Estimates from a network trained on simulations for possibly hypothetical materials (not calculations)

3C-Ag(111) on orthorhombic TiP2S6(100) | ML-r²SCAN+rVV10 with HSE06 band edges (remark: this method failed a lab check) | Ec − EF at the interface: 0.53 eV
tetragonal SrHCl(001)/rhombohedral KErTe2(10-14) heterostructure | ML-r²SCAN+rVV10 with HSE06 band edges (remark: 4f levels left out) | valence-band edge of SrHCl above that of KErTe2: -2.41 eV
a-SiO2/a-HfO2 interface with Sr–Yb oxide interlayer (cation ratio 75:25) | ML-r²SCAN (remark: a learned potential made the glass; this method failed a lab check; the HfO2 is largely crystalline) | ΔVth: -0.976 V
non-crystalline Si0.56Nb0.16Ti0.15Ca0.13O1.95 | ML-r²SCAN+rVV10 (remark: a learned potential made the glass) | dens.: 2.95 g cm⁻³
tetragonal GaKTe2 (I-42d, no. 122) | ML-r²SCAN+rVV10 | bulk modulus K: 22.1 GPa
rhombohedral Ru6WTi7 (R-3, no. 148), (10-14) facet | ML-r²SCAN | work function: 3.74 eV
Hf3CaN (Pmmm) | ML-r²SCAN | plasma energy: 3.05 eV
orthorhombic Nb3Sc15Se22 (Pmma, no. 51) | ML-r²SCAN | plasma energy: 1.42 eV